Surrogate-model predictions

formula, space group, system, method, remark, result
β-gallia, -, oxygen vacancy neighboring vanadium at an interstitial site, ML-hybrid DFT (HSE06), shallow levels aren't counted, transition level above valence band (+5/+4) 1.42 eV
periclase (magnesia), -, lutetium atom occupying a magnesium lattice site neighboring a scandium atom occupying a magnesium lattice site (Lu_Mg–Sc_Mg), surrogate hybrid DFT (HSE06), shallow levels aren't counted, transition level above valence band (0/-1) 6.44 eV
c-boron nitride, -, carbon atom occupying a boron lattice site neighboring a niobium atom occupying a boron lattice site (C_B–Nb_B), estimated hybrid DFT (HSE06), shallow levels aren't counted, transition level above valence band (+1/0) 4.35 eV
hexagonal La2O3, P-3m1, C on La's site next to interstitial Ni, ML-estimated hybrid DFT (HSE06), shallow levels aren't counted, transition level above valence band (-4/-5) 4.37 eV
cubic diamond (carbon), -, molybdenum–vacancy pair (Mo_C–V_C), ML-predicted hybrid DFT (HSE06), shallow levels aren't counted, transition level above valence band (-1/-2) 4.57 eV
hexagonal gallium(III) nitride, -, rhenium atom occupying a gallium lattice site neighboring a strontium atom occupying a gallium lattice site (Re_Ga–Sr_Ga), surrogate hybrid DFT (HSE06), shallow levels aren't counted, transition level above valence band (+1/0) 2.06 eV
IGZO (InGaZnO4), P2/m, "yttrium atom occupying an indium lattice site neighboring nitrogen at an interstitial site (Y_In–N_i), an ordered alloy", ML-estimated hybrid DFT (HSE06), shallow levels aren't counted, transition level above valence band (0/-1) 2.24 eV
fluorite calcium fluoride, -, phosphorus atom occupying a calcium lattice site neighboring hydrogen at an interstitial site (P_Ca–H_i), ML-estimated hybrid DFT (HSE06), shallow levels aren't counted, transition level above valence band (+4/+2) 2.79 eV
zinc-blende Si0.5Ge0.5, -, "beryllium atom occupying a silicon lattice site neighboring oxygen at an interstitial site (Be_Si–O_i), an ordered alloy", estimated hybrid DFT (HSE06), shallow levels aren't counted, transition level above valence band (0/-2) 0.06 eV
bixbyite indium sesquioxide, Ia-3, magnesium atom occupying an indium lattice site neighboring sodium at an interstitial site (Mg_In–Na_i), ML-hybrid DFT (HSE06), shallow levels aren't counted, transition level above valence band (+1/0) 0.37 eV
zinc-blende gallium(III) arsenide, -, boron atom occupying a gallium lattice site neighboring vanadium at an interstitial site, ML-predicted hybrid DFT (HSE06), shallow levels aren't counted, transition level above valence band (+2/+1) 0.44 eV
ferroelectric orthorhombic hafnium dioxide, -, scandium atom occupying a hafnium lattice site neighboring a tungsten atom occupying a hafnium lattice site (Sc_Hf–W_Hf), ML-predicted hybrid DFT (HSE06), shallow levels aren't counted, transition level above valence band (0/-1) 3.67 eV